{"compound": "Ca2La2O5 (010)", "space_group": "C2/m", "method": "ML-r²SCAN", "ionization potential (IP) [eV]": 4.16}
{"compound": "MnPtTeO6 (10-10)", "space_group": "P-31c", "method": "ML-r2SCAN+U", "ionization potential (IP) [eV]": 6.25}
{"compound": "La2MoO6 (100)", "space_group": "I-42m", "method": "ML-r²SCAN", "ionization potential (IP) [eV]": 6.64}
{"compound": "Sr2ZrTiO6 (011)", "space_group": "P21/c", "method": "ML-r²SCAN", "ionization potential (IP) [eV]": 5.15}
{"compound": "BaTiGe2O7 (101)", "space_group": "C2", "method": "ML-r²SCAN", "ionization potential (IP) [eV]": 6.49}
{"compound": "LaSe2 (lanthanum diselenide)", "space_group": "Immm", "system": "(110)-oriented surface", "method": "ML-r²SCAN", "ionization potential (IP) [eV]": 5.18}
{"compound": "Na3GdI6 (11-1)", "space_group": "P21/c", "method": "ML-r2SCAN+rVV10", "ionization potential (IP) [eV]": 6.50}
{"compound": "Na4ThW4O16 (101)", "space_group": "I41/a", "method": "ML-r²SCAN", "ionization potential (IP) [eV]": 6.97}
{"compound": "Rb2GeTe3 (001)", "space_group": "Cmce", "method": "ML-r²SCAN", "ionization potential (IP) [eV]": 4.92}
{"compound": "Ca3AsN", "space_group": "Pm-3m", "system": "(110) surface", "method": "ML-r²SCAN", "ionization potential (IP) [eV]": 1.87}
{"compound": "Fr3OsO4", "space_group": "I4/mmm", "system": "(001) surface", "method": "ML-r²SCAN", "ionization potential (IP) [eV]": 1.71}
{"compound": "ordered Hf0.5Ti0.5O2 (110)", "space_group": "P2/c", "method": "ML-r2SCAN+U", "ionization potential (IP) [eV]": 7.47}
{"compound": "ZnSiGeO5 (101)", "space_group": "P-1", "method": "ML-r²SCAN", "ionization potential (IP) [eV]": 7.62}
{"compound": "Cu4TiTe4 (211)", "space_group": "P-43m", "method": "ML-r²SCAN", "ionization potential (IP) [eV]": 4.75}
{"compound": "CaSbF5 (010)", "space_group": "Pbcm", "method": "ML-r2SCAN+rVV10", "ionization potential (IP) [eV]": 7.45}
{"compound": "Y2BaS4", "space_group": "I-4m2", "system": "(001) surface", "method": "ML-r2SCAN+rVV10", "ionization potential (IP) [eV]": 5.68}
{"compound": "V7SbO20 (01-1)", "space_group": "P1", "method": "ML-r²SCAN", "ionization potential (IP) [eV]": 8.29}
{"compound": "SrNdInGeO6 (11-1)", "space_group": "P21/m", "method": "ML-r²SCAN", "remark": "4f levels left out", "ionization potential (IP) [eV]": 5.73}
{"compound": "InVO4 (indium vanadate)", "space_group": "F-43m", "system": "(110)-oriented surface", "method": "ML-r²SCAN", "ionization potential (IP) [eV]": 8.08}
{"compound": "Pb2V3O9 (010)", "space_group": "Cc", "method": "ML-r2SCAN+U+rVV10", "ionization potential (IP) [eV]": 5.75}
{"compound": "Cu2BeSiTe4 (101)", "space_group": "I-42m", "method": "ML-r²SCAN", "ionization potential (IP) [eV]": 5.02}
{"compound": "MgMn2Se3", "space_group": "Immm", "system": "(001) surface", "method": "ML-r²SCAN", "ionization potential (IP) [eV]": 5.08}
{"compound": "CuAu3TeS", "space_group": "R3m", "system": "(11-20) surface", "method": "ML-r2SCAN+rVV10", "ionization potential (IP) [eV]": 5.40}
{"compound": "ordered KBr0.5Cl2.5 (011)", "space_group": "P21/m", "method": "ML-r²SCAN", "ionization potential (IP) [eV]": 6.66}
{"compound": "BaPbS3 (012)", "space_group": "Pnma", "method": "ML-r²SCAN", "ionization potential (IP) [eV]": 5.08}
{"compound": "LaBiGa2O6 (100)", "space_group": "Cmc21", "method": "ML-r²SCAN", "ionization potential (IP) [eV]": 6.13}
{"compound": "CaSmMgVO6 (120)", "space_group": "Pc", "method": "ML-r²SCAN", "remark": "4f levels left out", "ionization potential (IP) [eV]": 6.08}
{"compound": "NiMnTeO6", "space_group": "P312", "system": "(0001) surface", "method": "ML-r2SCAN+U", "ionization potential (IP) [eV]": 7.48}
{"compound": "CrI", "space_group": "C2/m", "system": "(20-1) surface", "method": "ML-r2SCAN+rVV10", "ionization potential (IP) [eV]": 4.49}
{"compound": "CH7CuN9 (100)", "space_group": "C2/c", "method": "ML-r²SCAN", "ionization potential (IP) [eV]": 5.70}
{"compound": "C14H16ClNO2 (10-3)", "space_group": "P21", "method": "ML-r2SCAN+rVV10", "ionization potential (IP) [eV]": 5.50}
{"compound": "CsBaP (011)", "space_group": "Pnma", "method": "ML-r²SCAN", "ionization potential (IP) [eV]": 1.89}